| Crystal | Method | Remark | Hole barrier from the first layer into the second [eV] |
|---|---|---|---|
| GaSb–AlxGa1−xSb (x = 0.375) heterointerface (substrate: In0.625Al0.375As(001)) | ML-HSE06+SOC | this method failed a lab check | 0.17 |